Machine-learning estimates, not calculations

Q: What does estimated r²SCAN+rVV10 give for Fddd TiSi2(001) on C2/c Ta2O5(100) (remark: this method failed a lab check: work of separation)?
A: The ideal work of separation is 1.4 J m-2.

Q: What does estimated r²SCAN+rVV10 give for Cd(10-11) (P63/mmc) covered by Ta2Se(001) (P4/nmm)?
A: The ideal work of separation is 0.6 J m-2.

Q: What does estimated r²SCAN+rVV10 give for R-3 CaSnO3(10-14) on Cmcm Sr2Ta2O7(010)?
A: The ideal work of separation is 1.2 J m-2.

Task: estimate the estimated r²SCAN+rVV10 result for B6O(10-11) (R-3m) covered by Ni3B(010) (Pnma) (remark: this method failed a lab check: work of separation).
Answer: ideal work of separation 4.1 J m-2

Task: estimate the estimated r²SCAN+rVV10 result for ZrTe2(0001) (P-3m1) covered by W5Si3(100) (I4/mcm).
Answer: ideal work of separation 1.2 J m-2

Task: estimate the estimated r²SCAN+rVV10 result for Im-3m W(100) on F-43m AlSb(100) (remark: this method failed a lab check: work of separation).
Answer: ideal work of separation 3.4 J m-2

Task: estimate the estimated r²SCAN+rVV10 result for F-43m GaSb(110) on R-3c InF3(10-14).
Answer: ideal work of separation 1 J m-2

Task: estimate the estimated r²SCAN+rVV10 result for I4/m Nb21S8(100) on P213 OsSi(100) (remark: this method failed a lab check: work of separation).
Answer: ideal work of separation 4 J m-2

Q: What does estimated r²SCAN+rVV10 give for Pm-3m TmTl(111) on R-3m MgAl2Se4(0001) (remark: this method failed a lab check: work of separation)?
A: The ideal work of separation is 0.9 J m-2.

Q: What does estimated r²SCAN+rVV10 give for Co2Si(001) (Pnma) covered by Y5Ge3(10-10) (P63/mcm)?
A: The ideal work of separation is 3.1 J m-2.

Q: What does estimated r²SCAN+rVV10 give for SrSb2O6(10-11) (P-31m) covered by Nd2O2S(0001) (P-3m1)?
A: The ideal work of separation is 1.5 J m-2.

Q: What does estimated r²SCAN+rVV10 give for BaTiO3(100) (P4mm) covered by PtSi(100) (Pnma) (remark: this method failed a lab check: work of separation)?
A: The ideal work of separation is 2 J m-2.

Q: What does estimated r²SCAN+rVV10 give for Hf2Ge(211) (I4/mcm) covered by Ta2AlC(0001) (P63/mmc)?
A: The ideal work of separation is 4.6 J m-2.

Q: What does estimated r²SCAN+rVV10 give for LaCuO2(01-12) (R-3m) covered by RbHoSe2(11-20) (R-3m)?
A: The ideal work of separation is 0.9 J m-2.

Q: What does estimated r²SCAN+rVV10 give for CoSn2(101) (I4/mcm) covered by MnPt(001) (P4/mmm)?
A: The ideal work of separation is 2.6 J m-2.

Q: What does estimated r²SCAN+rVV10 give for Fm-3m Cu(100) on Fd-3m PrMg2(111)?
A: The ideal work of separation is 2.4 J m-2.

Q: What does estimated r²SCAN+rVV10 give for Pr2O2S(01-11) (P-3m1) covered by TeO2(110) (P41212)?
A: The ideal work of separation is 0.8 J m-2.

Task: estimate the estimated r²SCAN+rVV10 result for TaAs(001) (I41md) covered by RuO2(110) (P42/mnm).
Answer: ideal work of separation 4.2 J m-2

Q: What does estimated r²SCAN+rVV10 give for the MgTiO3(10−14)–Sr(001) interface (remark: this method failed a lab check: a work of adhesion's change between two substrates)?
A: The ideal work of separation is 1 J m-2.

Q: What does estimated r²SCAN+rVV10 give for ThSe(100) (Fm-3m) covered by YGe(001) (Cmcm)?
A: The ideal work of separation is 1.1 J m-2.

Task: estimate the estimated r²SCAN+rVV10 result for P41212 Ti5Si4(100) on Cmc21 Ag2GeS3(010) (remark: this method failed a lab check: work of separation).
Answer: ideal work of separation 2.8 J m-2

Task: estimate the estimated r²SCAN+rVV10 result for SrTe(100) (Fm-3m) covered by TaSi2(10-11) (P6422) (remark: this method failed a lab check: work of separation).
Answer: ideal work of separation 0.6 J m-2

Task: estimate the estimated r²SCAN+rVV10 result for Ta3Al2C(100) (P4132) covered by Nb(100) (Im-3m).
Answer: ideal work of separation 4.9 J m-2

Q: What does estimated r²SCAN+rVV10 give for Fd-3m La2Zr2O7(110) on R-3c LaAlO3(11-20)?
A: The ideal work of separation is 1.1 J m-2.

Task: estimate the estimated r²SCAN+rVV10 result for Zr2Ni(110) (I4/mcm) covered by NbIr3(111) (Pm-3m).
Answer: ideal work of separation 5.4 J m-2

Task: estimate the estimated r²SCAN+rVV10 result for Pm-3m FeCo(110) on Fm-3m LiI(110) (remark: this method failed a lab check: work of separation).
Answer: ideal work of separation 0.8 J m-2

Task: estimate the estimated r²SCAN+rVV10 result for Mo3Si(100) (Pm-3n) covered by VB(010) (Cmcm).
Answer: ideal work of separation 5.1 J m-2

Q: What does estimated r²SCAN+rVV10 give for CuInSe2(101) (I-42d) covered by Ta3B2(110) (P4/mbm) (remark: this method failed a lab check: work of separation)?
A: The ideal work of separation is 2.7 J m-2.

Q: What does estimated r²SCAN+rVV10 give for the α-cristobalite-type SiO2(001)–Sb(0001) interface (remark: this method failed a lab check: a work of adhesion's change between two substrates)?
A: The ideal work of separation is 0.8 J m-2.

Q: What does estimated r²SCAN+rVV10 give for the ZnAl2O4(001)–K(110) interface (remark: this method failed a lab check: a work of adhesion's change between two substrates)?
A: The ideal work of separation is 0.9 J m-2.

Task: estimate the estimated r²SCAN+rVV10 result for Fm-3m CoSi2(111) on I4/mcm Ta2B(101).
Answer: ideal work of separation 4.2 J m-2

Task: estimate the estimated r²SCAN+rVV10 result for TmAu(100) (Pm-3m) covered by Co2B(101) (I4/mcm).
Answer: ideal work of separation 3.8 J m-2